ML-r²SCAN+rVV10 gives Ru(0001) on Ta2Si(101) a vertical distance across the interface of 1.89 Å. ML-r²SCAN+rVV10 gives Sc(0001) on OsO2(110) a vertical distance across the interface of 0.88 Å. ML-r²SCAN+rVV10 predicts that Rh(111) on Pt2Si(112) has a vertical distance across the interface of 2.07 Å. ML-r²SCAN+rVV10 predicts that Sb(0001) on PtSi(210) (MnP structure) has a vertical distance across the interface of 1.93 Å. ML-r²SCAN+rVV10 gives Tl(0001) on IrO2(100) a vertical distance across the interface of 1.59 Å. ML-r²SCAN+rVV10 gives NiAl(110) on MgTiO3(10−14) a vertical distance across the interface of 1.64 Å. ML-r²SCAN+rVV10 gives Co(0001) on GaN(10−10) a vertical distance across the interface of 1.97 Å. ML-r²SCAN+rVV10 predicts that Ir(001) on Ta2C(01−12) has a vertical distance across the interface of 1.80 Å.